{"formula": "Sb2Te3 monolayer on a NbC (100) electrode", "xc": "ML-r²SCAN+rVV10 with HSE06 band edges", "remark": "this method failed a lab check", "electron barrier height [eV]": -0.37}
{"formula": "CuCr4VS8(301) slab", "sg": "Pmma", "xc": "ML-r²SCAN", "surface energy σ [J/m2]": 0.83}
{"formula": "(Be,V)Ox-inserted amorphous SiO2/HfO2 at a cation dose of 10.9×10¹⁴ cm⁻² (50% Be, 50% V)", "xc": "ML-r²SCAN", "remark": "a learned potential made the glass; this method failed a lab check; the HfO2 is largely crystalline", "ΔVt [V]": -0.007}
{"formula": "Zr3TaTiB5", "sg": "R3m", "case": "Ta–Zr antisite pair, charge: 0", "xc": "ML-r²SCAN", "formation energy of a pair of neighbouring anti-site defects [eV]": -0.21}